Calculated results with some random noise added

rutile TiO$_{2}$, O-site vacancy paired with a Nb dopant on a Ti site by approximate DFT-HSE06 (remark: sensitive to the host's soft mode) => binding energy E$_{b}$ for Nb$_\text{Ti}^{0}$ + V$_\text{O}^{0}$ → (Nb$_\text{Ti}$-V$_\text{O}$)$^{0}$ (positive if bound) -0.22 eV
rutile SnO$_{2}$ [P4$_{2}$/mnm], Sn-site vacancy paired with a Sb dopant on a Sn site by approximate DFT-HSE06 (remark: Sb_Sn–v_Sn(+1) can rearrange into a lower defect; the host may rearrange around Sb_Sn–v_Sn(+1); Sb_Sn–v_Sn can rearrange into a lower defect; v_Sn(0) can rearrange into a lower defect; the host may rearrange around v_Sn(0); v_Sn can rearrange into a lower defect) => binding energy E$_{b}$ for Sb$_\text{Sn}^{+1}$ + V$_\text{Sn}^{0}$ → (Sb$_\text{Sn}$-V$_\text{Sn}$)$^{+1}$ (positive if bound) 0.6 eV
baddeleyite (ZrO$_{2}$), N dopant on an O site paired with an Al dopant on a Zr site by approximate DFT-HSE06 (remark: the host may rearrange around Al_Zr–N_O(0)) => binding energy E$_{b}$ for neutral defects (positive if bound) 2.8 eV
4H-SiC [P63mc], Ga on Si's site next to interstitial C by approximate DFT-HSE06 => binding energy E$_{b}$ for E$_{F}$ = E$_{v}$ + E$_{g}$/2 (positive if bound) 0.88 eV